Estimates, from a fitted model

# ML-estimated bandgap [eV]; ML-estimated ε_0; ML-estimated Debye temperature θ_D [K]; ML-estimated enthalpy of formation [eV/at.]; ML-estimated thermal conductivity λ [W/(m K)]
K<sub>4</sub>BaCr<sub>3</sub>O<sub>12</sub>: 2.6, 8.5, 282, -2.2, 1.58
Ca9Zn2Ge2Sb10: 0.69, 19.7, 248, -0.8, 1.03
AgC2S2H5O3: 3.5, 5.9, 237, -0.52, 0.98
Al<sub>2</sub>Pb<sub>6</sub>WO<sub>12</sub>: 3.0, 33.4, 229, -1.9, 1.09
SrTi<sub>0.9</sub>Te<sub>0.1</sub>O<sub>3</sub>: 3.2, 257, 495, -3.3, 4.49
Y0.03Al0.97N (space group P63mc): 5.8, 10.0, 895, -1.6, 30.4
Ag<sub>6</sub>PS<sub>5</sub>I (space group F-43m): 2.0, 11.2, 156, -0.24, 0.231
NaSnSb (space group P6<sub>3</sub>mc): 0.37, 19.7, 194, -0.29, 1.64
Na<sub>4</sub>Hg(SiSe<sub>3</sub>)<sub>2</sub>: 2.4, 10.1, 183, -0.9, 0.483
V<sub>4</sub>CrSe<sub>8</sub>: 0.23, 17.6, 284, -0.9, 1.94
K<sub>2</sub>Sn<sub>2.94</sub>Ge<sub>0.06</sub>HgSe<sub>8</sub>: 1.9, 12.7, 148, -0.65, 0.55
LaMg<sub>1.4</sub>Ni<sub>0.6</sub>H<sub>7</sub>Pd: 1.7, 15.1, 411, -0.45, 2.67
Sb<sub>1.985</sub>Ni<sub>0.015</sub>O<sub>3</sub> (space group Pnma): 3.2, 14.1, 266, -1.5, 2.31
Ba5Si2O9: 5.5, 18.1, 331, -3.3, 1.64
NaEuErS<sub>3</sub>: 2.2, 11.9, 268, -2.2, 1.80
NaAg<sub>2</sub>P<sub>3</sub>H<sub>2</sub>O<sub>10</sub>: 4.3, 7.6, 322, -1.9, 0.98
MgGe0.99Si0.01O3: 5.9, 10.3, 711, -2.5, 9.9
As<sub>4</sub>Se<sub>5</sub>Cl<sub>2</sub>: 2.0, 13.3, 168, -0.28, 1.10
Rb<sub>1.98</sub>Cs<sub>0.02</sub>ZrI<sub>6</sub>: 2.2, 8.7, 111, -1.4, 0.482
NbAg<sub>7</sub>S<sub>4.2</sub>O<sub>1.8</sub>: 1.4, 15.0, 171, -0.51, 0.312
CaMg<sub>2</sub>In<sub>2</sub>N<sub>4</sub>: 2.1, 17.8, 464, -0.64, 5.3
Sr<sub>2</sub>BiSbO<sub>6</sub>: 2.8, 23.5, 376, -2.3, 1.53
Ge<sub>0.3</sub>Si<sub>0.7</sub>O<sub>2</sub>: 7.3, 5.0, 497, -2.8, 5.2
Li<sub>4</sub>IrS<sub>5</sub>: 1.2, 11.6, 308, -1.0, 2.35
Ba2SO5: 5.5, 10.3, 295, -2.7, 1.95
BaFeS2: 0.74, 15.9, 262, -1.5, 1.71
Al<sub>6</sub>GaSbP<sub>6</sub>: 1.9, 10.7, 446, -0.65, 11.5
GaSnBS3.4Se0.6 (space group Pnma): 2.2, 16.0, 266, -0.62, 1.13
K3OBr: 2.9, 8.9, 243, -1.6, 1.40
NaBa<sub>2</sub>Ta<sub>0.6</sub>Nb<sub>2.4</sub>O<sub>10</sub> (space group Pna2<sub>1</sub>): 3.6, 51, 400, -3.0, 1.02
Co<sub>0.08</sub>Mg<sub>2.92</sub>B<sub>2</sub>O<sub>6</sub>: 4.9, 7.1, 773, -2.9, 6.7
HoGeTaO6: 4.5, 19.0, 462, -3.0, 3.03